Estimates for ideal, clean interfaces

cubic Mg₃NF₃(100)/tetragonal Cs₂HgO₂(001) by ML-r²SCAN+rVV10 -> ideal work of separation (W_sep) 1.47 J m-2
tetragonal WSi₂(001)/rhombohedral KPrTe₂(10-14) by ML-r²SCAN+rVV10 (remark: this method failed a lab check: work of separation) -> ideal work of separation (W_sep) 0.98 J m-2
Fd-3m LuRh2(111) on R-3c Ni3C(01-12) by ML-r²SCAN+rVV10 -> ideal work of separation (W_sep) 4.49 J m-2
orthorhombic AgCuS(100)/hexagonal SrAgP(10-10) by ML-r²SCAN+rVV10 -> ideal work of separation (W_sep) 0.91 J m-2
orthorhombic PdGe(011)/orthorhombic La₃TaO₇(001) by ML-r²SCAN+rVV10 (remark: this method failed a lab check: work of separation) -> ideal work of separation (W_sep) 1.1 J m-2
Pnma NiSi(001) on P21/c SrBiO3(010) by ML-r²SCAN+rVV10 (remark: this method failed a lab check: work of separation) -> ideal work of separation (W_sep) 3.24 J m-2
Pm-3m NiAl(110) on Fm-3m Th(100) by ML-r²SCAN+rVV10 -> ideal work of separation (W_sep) 2.72 J m-2
Pm-3m SrHg(110) on P42/mnm RuO2(100) by ML-r²SCAN+rVV10 -> ideal work of separation (W_sep) 2.59 J m-2
monoclinic Cu₆Sn₅(100)/face-centered cubic Rh(111) by ML-r²SCAN+rVV10 -> ideal work of separation (W_sep) 3.23 J m-2
Pm-3m RuAl(110) on P63/mcm Y5Ge3(0001) by ML-r²SCAN+rVV10 -> ideal work of separation (W_sep) 2.89 J m-2
orthorhombic Ni₂Si(101)/orthorhombic Sn₂S₃(001) by ML-r²SCAN+rVV10 (remark: this method failed a lab check: work of separation) -> ideal work of separation (W_sep) 1.6 J m-2
bcc Cr(111)/hexagonal NiAs(10-11) by ML-r²SCAN+rVV10 -> ideal work of separation (W_sep) 4.04 J m-2
bct In(001)/B35 CoSn(20-21) by ML-r²SCAN+rVV10 -> ideal work of separation (W_sep) 1.81 J m-2
P63/mmc Ru(10-11) on R-3m PdCoO2(01-15) by ML-r²SCAN+rVV10 -> ideal work of separation (W_sep) 3.26 J m-2
tetragonal Mo₂B(101)/trigonal SiO₂(10-10) by ML-r²SCAN+rVV10 (remark: this method failed a lab check: work of separation) -> ideal work of separation (W_sep) 2.93 J m-2
Cmcm ScGe2(010) on Fd-3m LiGa(111) by ML-r²SCAN+rVV10 -> ideal work of separation (W_sep) 1.42 J m-2
orthorhombic TiSi(210)/A15 Cr₃Si(100) by ML-r²SCAN+rVV10 -> ideal work of separation (W_sep) 3.6 J m-2
N-terminated tungsten carbide-structured TaN(0001)/Ca(001) interface by ML-r²SCAN+rVV10 (remark: this method has passed no lab check, and failed one on pairs that react) -> separation work 4.12 J m-2
B2 PrCd(100)/cubic HfB₁₂(100) by ML-r²SCAN+rVV10 -> ideal work of separation (W_sep) 3.85 J m-2
NiAl(110) on NbC(001) (rock salt structure) by ML-r²SCAN+rVV10 (remark: this method has passed no lab check, and failed one on pairs that react) -> separation work 2.19 J m-2
F-43m GaAs(110) on Pca21 HfO2(110) by ML-r²SCAN+rVV10 -> ideal work of separation (W_sep) 0.8 J m-2
Pm-3m LuMg(110) on R-3c Ni3C(01-12) by ML-r²SCAN+rVV10 -> ideal work of separation (W_sep) 4.08 J m-2
orthorhombic Pd₃Te₂(110)/antifluorite Ir₂P(100) by ML-r²SCAN+rVV10 -> ideal work of separation (W_sep) 2.81 J m-2
orthorhombic Mo₂C(101)/monoclinic MoTe₂(001) by ML-r²SCAN+rVV10 -> ideal work of separation (W_sep) 1.92 J m-2
cubic ZrRh₃(100)/hexagonal TiB₂(10-12) by ML-r²SCAN+rVV10 -> ideal work of separation (W_sep) 5.23 J m-2
Ta-terminated tungsten carbide-structured TaN(10−12)/Ti(0001) interface by ML-r²SCAN+rVV10 (remark: this method has passed no lab check, and failed one on pairs that react) -> separation work 4.23 J m-2
tetragonal MoSi₂(001)/orthorhombic GeAsSe(001) by ML-r²SCAN+rVV10 (remark: this method failed a lab check: work of separation) -> ideal work of separation (W_sep) 0.62 J m-2
ZnWO₄(010)/Sr(111) interface by ML-r²SCAN+rVV10 (remark: this method failed a lab check: a work of adhesion's change between two substrates) -> separation work 1.63 J m-2
cubic CdF₂(111)/cubic BeS(110) by ML-r²SCAN+rVV10 -> ideal work of separation (W_sep) 1.44 J m-2
Fm-3m HfN(100) on Pm-3m HoMg(100) by ML-r²SCAN+rVV10 -> ideal work of separation (W_sep) 2.04 J m-2
P63/mmc Re(0001) on Pm-3m SrHg(110) by ML-r²SCAN+rVV10 -> ideal work of separation (W_sep) 2.34 J m-2
orthorhombic YSi(010)/cubic YPd₃(110) by ML-r²SCAN+rVV10 -> ideal work of separation (W_sep) 3.57 J m-2